Q: What does an ML model of a dielectric-dependent hybrid + spin-orbit coupling give for the interface of AgNbO3 with KTaO3, (001) orientation, at the in-plane lattice constant of SrZrO3 (remark: this method failed a lab check)?
A: The valence band discontinuity ΔE_v (positive if higher in AgNbO3) is 0.65 eV.

Task: estimate the ML-r2SCAN with HSE06's shift result for amorphous Ge41Sn25Te18In16 (remark: a learned potential made the glass; this method failed a lab check).
Answer: estimated Tauc-plot optical bandgap 0.27 eV